Machine-learning estimates, not calculations

The nearest-neighbour configuration of one Cd atom in place of a host Ga atom and one Sn atom in place of a host Ga atom in beta-Ga2O3 in C2/m was studied in ML-HSE06, where its binding energy of the pair in charge state +2 equals -0.23 eV.
Within ML-predicted HSE06, the nearest-neighbour pair of substitutional Y on the C site and Cl occupying one C site in β-SiC is found to have a binding energy (positive if they attract) (Cl_C(+3) + Y_C(0) → Cl_C–Y_C(+3)) of 0.61 eV.
The As_N-C_i pair in wurtzite GaN in P63mc was studied in estimated HSE06, where its defect-pair binding energy for As_N(0) + C_i(+2) → As_N–C_i(+2) equals 0.69 eV.
The Y_Hf substitutional defect next to an extra Co atom between lattice sites in monoclinic HfO2 was studied in ML-predicted HSE06, where its pair binding energy (Y_Hf(-1) + Co_i(+2) → Y_Hf–Co_i(+1)) equals 0.66 eV.